Approximate values from a learned model for real and hypothetical materials (not calculations):

With ML-HSE06 hybrid DFT, we obtain for the (110) surface of Cs3ZnH5 (I4/mcm) (from the bulk band edges) an ionization potential of 3.96 eV.
With ML-r2SCAN meta-GGA, we obtain for the (100) surface of Ga4V2O11 (P213) (from the bulk band edges) an ionization potential of 8.27 eV.
With ML-HSE06 hybrid DFT, we obtain for ordered Cd$_{0.2}$Zn$_{0.8}$Te$_{0.8}$Se$_{0.2}$(001) surface (Imm2) (from the bulk band edges) an ionization potential of 5.55 eV.
Calculations on W$_3$Te$_4$Se$_2$(01$\bar{1}$2) surface (P3m1) (from the bulk band edges) with ML-r2SCAN+rVV10 yield an ionization potential of 4.87 eV.
Calculations on As$_2$MoO$_6$(101) surface (I$\bar{4}$2m) (from the bulk band edges) with ML-HSE06 hybrid DFT yield an ionization potential of 7.77 eV.
Calculations on TiCaO$_3$(110) surface (Pm$\bar{3}$m) (from the bulk band edges) with ML-r2SCAN meta-GGA yield an ionization potential of 6.57 eV.
Calculations on Ga$_4$SrS$_7$(010) surface (Pmn2$_1$) (from the bulk band edges) with ML-HSE06 hybrid DFT yield an ionization potential of 6.64 eV.
Calculations on GaLiK$_2$F$_6$(11$\bar{2}$0) surface (R$\bar{3}$m) (from the bulk band edges) with ML-HSE06 hybrid DFT yield an ionization potential of 10.29 eV.
With ML-HSE06 hybrid DFT, we obtain for RbBa$_2$N$_{15}$(11$\bar{1}$) surface (P2/c) (from the bulk band edges) an ionization potential of 6.55 eV.
With ML-HSE06 hybrid DFT, we obtain for MnCoNd$_2$O$_6$(40$\bar{1}$) surface (C2/m) (from the bulk band edges) (remark: 4f levels left out) an ionization potential of 6.01 eV.
Calculations on Li$_2$Na$_2$Rb$_2$K$_4$Te$_7$(010) surface (Ibam) (from the bulk band edges) with ML-HSE06 hybrid DFT yield an ionization potential of 3.59 eV.
With ML-HSE06 hybrid DFT, we obtain for AgSmS$_2$(110) surface (I4$_1$md) (from the bulk band edges) (remark: 4f levels left out) an ionization potential of 5.32 eV.
Calculations on Al$_2$MgO$_4$(331) surface (Fd$\bar{3}$m) (from the bulk band edges) with ML-r2SCAN meta-GGA yield an ionization potential of 6.93 eV.
With ML-HSE06 hybrid DFT, we obtain for Sn$_2$IF$_3$(172) surface (Cmcm) (from the bulk band edges) an ionization potential of 5.98 eV.
With ML-HSE06 hybrid DFT, we obtain for Mn$_2$MgSrO$_6$(001) surface (C2/m) (from the bulk band edges) an ionization potential of 3.82 eV.
Calculations on SnTiZrPbO$_6$(11$\bar{2}$0) surface (R3m) (from the bulk band edges) with ML-r2SCAN meta-GGA yield an ionization potential of 5.26 eV.
Calculations on the (001) surface of NdBi2S4Br (P4/mmm) (from the bulk band edges) with ML-HSE06 hybrid DFT (remark: 4f levels left out) yield an ionization potential of 6.76 eV.
With ML-HSE06 hybrid DFT, we obtain for FeBiBa$_2$S$_5$(105) surface (Pnma) (from the bulk band edges) an ionization potential of 5.49 eV.
With ML-HSE06 hybrid DFT, we obtain for ordered Al$_{0.5}$Ga$_{0.5}$P(11$\bar{2}$0) surface (R3m) (from the bulk band edges) an ionization potential of 5.92 eV.
Calculations on NP(11$\bar{2}$0) surface (P6$_3$mc) (from the bulk band edges) with ML-HSE06 hybrid DFT yield an ionization potential of 6.18 eV.
With ML-HSE06 hybrid DFT, we obtain for Al$_2$BiScO$_6$(130) surface (Imm2) (from the bulk band edges) an ionization potential of 6.82 eV.
Calculations on a (100) slab of TcB3O8 (P21) (from the bulk band edges) with ML-HSE06 hybrid DFT yield an ionization potential of 9.36 eV.
With ML-r2SCAN meta-GGA, we obtain for the (001) surface of HgGa2Se3 (Pmma) (from the bulk band edges) an ionization potential of 5.31 eV.
Calculations on ZnP$_4$(20$\bar{3}$) surface (P2$_1$/c) (from the bulk band edges) with ML-HSE06 hybrid DFT yield an ionization potential of 4.94 eV.
Calculations on Ni$_5$Nb$_3$Sb$_5$(111) surface (C2) (from the bulk band edges) with ML-HSE06 hybrid DFT yield an ionization potential of 4.73 eV.
Calculations on SnSiO$_3$(0001) surface (R$\bar{3}$) (from the bulk band edges) with ML-HSE06 hybrid DFT yield an ionization potential of 4.99 eV.
With ML-r2SCAN+rVV10, we obtain for Si$_{20}$Se$_9$S$_5$O$_6$(211) surface (Pa$\bar{3}$) (from the bulk band edges) an ionization potential of 5.84 eV.
With ML-r2SCAN+U, we obtain for VZnTlF$_6$(110) surface (Imma) (from the bulk band edges) an ionization potential of 5.96 eV.
Calculations on AuPS$_4$(110) surface (P$\bar{1}$) (from the bulk band edges) with ML-HSE06 hybrid DFT yield an ionization potential of 6.42 eV.
With ML-r2SCAN+rVV10, we obtain for ordered Ga$_{0.25}$Al$_{0.75}$As(210) surface (P$\bar{4}$3m) (from the bulk band edges) an ionization potential of 5.36 eV.
With ML-r2SCAN meta-GGA, we obtain for AgIn$_5$Hf$_2$B$_8$O$_{24}$(10$\bar{1}$0) surface (P6$_3$/m) (from the bulk band edges) an ionization potential of 6.78 eV.
Calculations on CdBa$_2$As$_2$(010) surface (Ibam) (from the bulk band edges) with ML-r2SCAN+rVV10 yield an ionization potential of 3.02 eV.